Surrogate-model predictions

HfO2 in Pca21, single Si atom replacing O and the Na-on-Hf substitution side by side | ML-HSE06 | neutral-state association energy: 7.37 eV